Output of a DFT surrogate (not simulated directly)

| crystal | space group | method | lattice vibrational free energy at 50 K [meV/atom] |
|---|---|---|---|
| Al8FeRu7Rh8Au8 | F-43m | ML-DFT-r2SCAN | 34 |
| LaTaSi2 | I-42m | ML-DFT-r2SCAN | 38 |
| Sc3As2Se | Pmmn | ML-r2SCAN+rVV10 | 34 |
| orthorhombic NaCuVO₄ | Cmce | ML-DFT-r2SCAN | 66 |